Machine-learning estimates, not calculations

Formula, Space group, Case, Theory, Remark, Result
4H-SiC, P63mc, Cl on C's site next to Cr on C's site, ML-estimated HSE06, -, binding energy of the complex for Cl_C^{+3} + Cr_C^{+2} ⇌ (Cl_C-Cr_C)^{+5} (positive if bound) -1.75 eV
alpha-Al2O3, R-3c, In on Al's site next to La on Al's site, surrogate HSE06, -, binding energy of the complex for In_Al^{0} + La_Al^{+2} ⇌ (In_Al-La_Al)^{+2} (positive if bound) 0.21 eV
monoclinic HfO2, P21/c, "La on Hf's site next to interstitial vanadium (V, which isn't a vacancy)", ML-HSE06, shallow levels aren't counted, trap level E_t − E_v (+3/+2) 0.13 eV